ML-RPBE predicts that a (10-1)-oriented surface of Bi2CuInO6 (space group C2/m, no. 12) has an adsorption energy of O by RPBE of 2.94 eV.
an ML model of the study of adsorption in HSE06+D4 (starting from r2SCAN's structures) predicts that a (010)-oriented surface of Zr5Ga4 (space group Cmce, no. 64) has an adsorption energy of O by HSE06+D4 of -2.52 eV.